A fitted model's guesses for known or invented materials.

[ML-r2SCAN+U] CrMoF5 [P21/c]: predicted hydrostatic deformation potential of the gap (dE_g/dlnV) = 1.26 eV
[ML-r2SCAN+rVV10] rhombohedral Ti2Sb2PbO8 [R-3m, no. 166]: predicted hydrostatic deformation potential of the gap (dE_g/dlnV) = 2.11 eV
[ML-r2SCAN+U] Ba2Mg3F12 [P-1]: predicted hydrostatic deformation potential of the gap (dE_g/dlnV) = 0.02 eV
[ML-r2SCAN+rVV10] triclinic ZnGa2Se3S [P1, no. 1]: predicted hydrostatic deformation potential of the gap (dE_g/dlnV) = -3.36 eV
[ML-DFT (r2SCAN)] Nb2Sn2TeO11 [C2/c]: predicted hydrostatic deformation potential of the gap (dE_g/dlnV) = -2.08 eV
[ML-r2SCAN+U] tetragonal Li5CoF8 [I-4, no. 82]: predicted hydrostatic deformation potential of the gap (dE_g/dlnV) = -0.24 eV
[ML-r2SCAN+U] SrCrO3 [Pnma]: predicted hydrostatic deformation potential of the gap (dE_g/dlnV) = 0.80 eV
[ML-DFT (r2SCAN)] CsTaF6 [Ia-3]: predicted hydrostatic deformation potential of the gap (dE_g/dlnV) = -0.18 eV
[ML-r2SCAN+rVV10] cubic Tl2TcI6 [Fm-3m, no. 225]: predicted hydrostatic deformation potential of the gap (dE_g/dlnV) = 2.62 eV
[ML-r2SCAN+U] tetragonal FeWAlO6 [P42nm, no. 102]: predicted hydrostatic deformation potential of the gap (dE_g/dlnV) = -0.76 eV
[ML-DFT (r2SCAN)] triclinic CaMgSi [P-1, no. 2]: predicted hydrostatic deformation potential of the gap (dE_g/dlnV) = 1.25 eV
[ML-DFT (r2SCAN)] KHS2O7 [P21/c]: predicted hydrostatic deformation potential of the gap (dE_g/dlnV) = -2.00 eV
[ML-DFT (r2SCAN)] tetragonal Ti2Pd2AuBi [I-42d, no. 122]: predicted hydrostatic deformation potential of the gap (dE_g/dlnV) = -0.41 eV
[ML-DFT (r2SCAN)] RuAsSe [P21/c]: predicted hydrostatic deformation potential of the gap (dE_g/dlnV) = -1.18 eV
[ML-DFT (r2SCAN)] monoclinic CaTa4O11 [C2/m, no. 12]: predicted hydrostatic deformation potential of the gap (dE_g/dlnV) = -3.50 eV
[ML-DFT (r2SCAN)] rhombohedral FeInS3 [R-3, no. 148]: predicted hydrostatic deformation potential of the gap (dE_g/dlnV) = 1.15 eV
[ML-DFT (r2SCAN)] orthorhombic AlZr2V2S8 [Imm2, no. 44]: predicted hydrostatic deformation potential of the gap (dE_g/dlnV) = 1.47 eV
[ML-DFT (r2SCAN)] La2Cr3O12 [Fddd]: predicted hydrostatic deformation potential of the gap (dE_g/dlnV) = -0.58 eV
[ML-r2SCAN+U] olivine-type CoPO4: predicted hydrostatic deformation potential of the gap (dE_g/dlnV) = -0.69 eV
[ML-r2SCAN+rVV10] Ca4SnAs4 [Cc]: predicted hydrostatic deformation potential of the gap (dE_g/dlnV) = 0.69 eV
[ML-r2SCAN+rVV10] Rb3K5Br8 [R-3m]: predicted hydrostatic deformation potential of the gap (dE_g/dlnV) = -2.78 eV
[ML-r2SCAN+rVV10] cubic Cs2Rb2CeSnCl12 [Fm-3m, no. 225]: predicted hydrostatic deformation potential of the gap (dE_g/dlnV) = -0.02 eV
[ML-r2SCAN+rVV10] monoclinic YI3 [C2/m, no. 12]: predicted hydrostatic deformation potential of the gap (dE_g/dlnV) = 4.35 eV
[ML-r2SCAN+rVV10] monoclinic Cs15Ba6Y2Ag3As12 [Cm, no. 8]: predicted hydrostatic deformation potential of the gap (dE_g/dlnV) = -1.45 eV
[ML-DFT (r2SCAN)] cubic Rb3AlF6 [Fm-3m, no. 225]: predicted hydrostatic deformation potential of the gap (dE_g/dlnV) = -5.55 eV
[ML-DFT (r2SCAN)] Be2Ge [Fm-3m]: predicted hydrostatic deformation potential of the gap (dE_g/dlnV) = 0.14 eV
[ML-r2SCAN+rVV10] cubic Mg3AsN [Pm-3m, no. 221]: predicted hydrostatic deformation potential of the gap (dE_g/dlnV) = -0.69 eV
[ML-DFT (r2SCAN)] tetragonal ScGd2O4Cl [P4/mmm, no. 123]: predicted hydrostatic deformation potential of the gap (dE_g/dlnV) = -0.21 eV
[ML-DFT (r2SCAN)] tetragonal LaMg2H7 [P41212, no. 92]: predicted hydrostatic deformation potential of the gap (dE_g/dlnV) = -0.94 eV
[ML-r2SCAN+rVV10] LaCuGe2Te4Se [P21/m]: predicted hydrostatic deformation potential of the gap (dE_g/dlnV) = 1.46 eV
[ML-r2SCAN+rVV10] tetragonal ordered Mg0.2Cd0.8S [I-4m2, no. 119]: predicted hydrostatic deformation potential of the gap (dE_g/dlnV) = -2.64 eV
[ML-DFT (r2SCAN)] monoclinic Cs6Zn3Te3Se4S8 [Cm, no. 8]: predicted hydrostatic deformation potential of the gap (dE_g/dlnV) = 1.08 eV